# Approximate values from a learned model (not first-principles results)

- Na3Mg3Cd7P13 (space group P63mc): ML-DFT-r2SCAN formation energy from the elements -0.36 eV atom⁻¹
- K₂EuZr₆F₁₈ (space group R-3, No. 148): ML-DFT-r2SCAN formation energy from the elements -3.65 eV atom⁻¹